Estimated by a model fitted to DFT

Formula; Symmetry; System; Functional; Remark; Result
alpha-aluminum oxide; -; carbon–fluorine complex (C_O–Fᵢ); estimated HSE06; shallow levels aren't counted; (3+/2+) CTL above the VBM 2.38 eV
polar orthorhombic hafnia; Pca2₁; aluminum–chromium complex (Al_Hf–Crᵢ); ML-estimated HSE06; shallow levels aren't counted; (0/1−) CTL above the VBM 4.24 eV
c-silicon; -; manganese–nickel complex (Mnᵢ–Niᵢ); ML-estimated HSE06; shallow levels aren't counted; (1+/0) CTL above the VBM 0.94 eV
4H-silicon carbide; -; arsenic substituting for silicon paired with interstitial vanadium; estimated HSE06; shallow levels aren't counted; (2+/1+) CTL above the VBM 1.73 eV
monoclinic zirconium dioxide; P2₁/c; arsenic–yttrium complex (As_O–Y_Zr); ML-predicted HSE06; shallow levels aren't counted; (2+/1+) CTL above the VBM 2.36 eV